A fitted model's guesses for real and hypothetical materials (not simulated directly):

With ML-r2SCAN, we obtain for Sb2CrB2 (P4/mbm) a ρ·λ of 32.3 ×10⁻¹⁶ Ω m².

Calculations on Lu3O7 (Cmcm) with ML-r2SCAN+U+rVV10 yield a Debye characteristic temperature of 363 K.

Calculations on RbCeAuSe3 (P1) with ML-r2SCAN+rVV10 yield an elastic stiffness constant C11 of 55 GPa.

Calculations on W3V (Pnnm) with ML-r2SCAN yield an atomic volume of 15.1 A^3/atom.

Calculations on Sc12Si2As3PC6 (P-6m2) with ML-r2SCAN yield an imaginary part of the dielectric constant due to interband transitions at 0.75 eV of 6.7.

Calculations on BaTiVSbC9 (P6_3mc) with ML-r2SCAN yield a volume-normalized absorption cross section of a small nanosphere in water (400–700 nm) of 18.4 μm²/μm³.

Calculations on La3Ru2Ga4 (C2/m) with ML-r2SCAN yield a L* value of 77.6.

Calculations on Ba6Gd2Mo3O18 (R-3) with ML-r2SCAN yield a Young's modulus of elasticity of 133 GPa.

With ML-r2SCAN, we obtain for SrAgGa2 (Cmcm) an electronic density of states at the Fermi level N(EF) of 0.370 per eV per atom.

With ML-r2SCAN, we obtain for YSiPd2 (C2/m) an imaginary part of the dielectric constant due to interband transitions at 1.5 eV of 22.5.

Calculations on Rb3Y2Lu2SbTe10 (P3m1) with ML-r2SCAN yield a pressure derivative of the band gap of -43 meV/GPa.

Calculations on LiAcIrO5 (C2/c) with ML-HSE06 yield an estimated SOC-corrected band gap of 1.50 eV.

With ML-r2SCAN, we obtain for Y2ZrNi4Ir4 (Immm) an imaginary part of the dielectric constant due to interband transitions at 0.5 eV of 85.

Calculations on AgLaCuF6 (C2/c) with ML-r2SCAN shifted to the HSE06 gap yield an optical absorption edge at 10 μm⁻¹ (direct transitions only) of 4.07 eV.

Calculations on C12H8FeN2Se3Sb (P-1) with ML-r2SCAN+rVV10 yield an elastic stiffness constant C12 of 8 GPa.

Calculations on K2TaPN4 (P-62m) with ML-r2SCAN yield an energy separation to the next conduction band of 0.23 eV.